Calculated results with some random noise added

Calculations on Br migration by the interstitial mechanism in ZnO (space group P63mc) (wurtzite, charge -1) with approximate r2SCAN yield a hopping barrier for long-range diffusion (in all three dimensions) of 0.76 eV.
With approximate r2SCAN, we obtain for sulfur migration by the interstitial mechanism in InGaAs2 (space group P-4m2) (ordered zinc-blende, charge 0) a diffusion barrier (within the (0 0 1) plane) of 0.92 eV.
Calculations on the Cu interstitial with charge +1 in WS2 (bulk 2H) with approximate HSE06 yield a migration barrier (within the (0 0 1) plane) of 0.05 eV.
With approximate HSE06, we obtain for C interstitial in charge state -2 in orthorhombic YF3 (unpaired electrons: 2) a migration barrier (along [0 0 1]) of 1.36 eV.
With approximate r2SCAN, we obtain for Mn interstitial carrying total charge +3 in Sc2O3 (space group Ia-3) (bixbyite, unpaired electrons: 4) a migration energy (in all three dimensions) of 1.31 eV.